A machine-learned model estimated all of the following values to approximate the stated functional; they are not calculations or measurements. Some random noise has been added.

The table lists the ML-predicted HSE06 binding energy (positive if they attract) (between neutral defects) for a Zn–Al defect pair (Zn_i–Al_i) in α-Ge as about 0.9 eV.
Modelling the Cr$_\text{Hf}$-V$_\text{O}$ complex in o-hafnium oxide (Pca2$_{1}$) with ML-predicted HSE06, one finds that the binding energy (positive if they attract) (between neutral defects) is 3.69 eV.
We report the ML-predicted r²SCAN segregation energy for Al substituting for Ge at the interface of Ge(001) with an overlayer of Ir (remark: an idealized interface) as -1.1 eV.
The binding energy (neutral pair from neutral constituents, > 0 is attractive) for the As(N)–S(i) complex in aluminium nitride (AlN), according to ML-predicted HSE06, is 0.99 eV.
Our ML-predicted HSE06 estimate of the incremental interstitial binding energy for a vacancy decorated with three Be on adjacent substitutional sites in diamond-cubic germanium (Fd3̄m, no. 227) with an interstitial Ti atom attached (remark: all defects neutral) is about 2.2 eV.
This section concerns TiN(001) on TiSi(210) with 0.15 ML of Cl between them (remark: this method has passed no lab check, and failed one on pairs that react), whose interfacial work of separation in ML-predicted r2SCAN+rVV10 is 0.9 J m⁻².
Applied to an interface holding S at 7.3 atoms per nm² between TiAl(101) and Ti-terminated Ti5Si3(0001) (remark: not checked against measurements), ML-predicted r²SCAN gives the relaxed work of adhesion as 1.49 J m⁻².
For the Y(0001)/ε-TaN-structured TaN(10-11) interface with 5.0 atoms/nm² of F (remark: this method has passed no lab check, and failed one on pairs that react), we find the ML-predicted r2SCAN+rVV10 work of separation to be 2.58 J m⁻².
ML-predicted r²SCAN predicts the segregation energy (minimum dopant energy over interface sites minus its energy within the semiconductor) for O at an interstitial site at the boundary between SiGe(001) and a film of Nb (remark: an idealized interface) to be -0.8 eV.
We consider the complex formed when Hf at an interstitial site joins a dopant-vacancy complex of composition Mg2V in diamond-cubic Ge (Fd-3m), for which the ML-predicted HSE06 interstitial trapping energy (energy before capture minus energy after, neutral charge states throughout) is 2.14 eV.
Applied to S at a site normally held by Si placed at the Zr5Ge3-on-SiGe(001) interface (remark: an idealized interface), ML-predicted r²SCAN gives the best-site segregation energy as -3.5 eV.
Property: full dissociation energy (cost of separating the cluster into a vacancy and individual dopants, all neutral); system: a single MgC3V defect in diamond cubic Si (Fd3̄m); ML-predicted HSE06 value: about 4.6 eV.
